# Predictions of a model fitted to DFT for real and hypothetical materials (not simulated directly)

crystal & method & remark & hole barrier from the first layer into the second [eV] \\
\hline
junction between AlAs1−xPx (x = 0.375) and Ge on AlAs(110) & ML-HSE06 + SOC & this method failed a lab check & -1.4 \\
junction between ZnS1−xTex (x = 0.125) and Al0.3125Ga0.6875As0.625P0.25Sb0.125 on GaP(001) & ML-HSE06 + SOC & this method failed a lab check & -1.2 \\
junction between In0.5Al0.1875Ga0.3125As and In0.4375Al0.4375Ga0.125As0.875P0.125 on InP(001) & ML-HSE06 + SOC & this method failed a lab check & 0.1 \\
junction between GaAs1−xSbx (x = 0.9375) and AlAs1−xPx (x = 0.875) on InAs(001) & ML-HSE06 + SOC & this method failed a lab check & 1.0 \\
InAs/In0.5Ga0.5As on InAs0.375P0.625(001) & ML-HSE06 + SOC & this method failed a lab check & 0.0 \\
Al0.125Ga0.875As/Al0.4375Ga0.5625As0.5625Sb0.4375 on GaAs(110) & ML-HSE06 + SOC & this method failed a lab check & -0.5 \\
junction between InxAl1−xAs (x = 0.5625) and InxGa1−xP (x = 0.3125) on GaAs(001) & ML-HSE06 + SOC & this method failed a lab check & 0.4 \\
InP/Al0.6875Ga0.3125As0.625Sb0.375 on AlAs0.5625Sb0.4375(001) & ML-HSE06 + SOC & this method failed a lab check & -0.5 \\
Al0.5625Ga0.4375As0.3125Sb0.6875/In0.6875Al0.3125As0.875Sb0.125 on GaSb(001) & ML-HSE06 + SOC & this method failed a lab check & 0.2 \\
junction between In0.1875Al0.8125As0.1875Sb0.8125 and InAs on GaSb(110) & ML-HSE06 + SOC & this method failed a lab check & 0.2 \\
GaSb/In0.4375Al0.1875Ga0.375As0.75Sb0.25 on Al0.8125Ga0.1875Sb(001) & ML-HSE06 + SOC & this method failed a lab check & 0.3 \\
junction between InxGa1−xAs (x = 0.9375) and In0.25Al0.75As0.375Sb0.625 on InAs(001) & ML-HSE06 + SOC & this method failed a lab check & -0.1 \\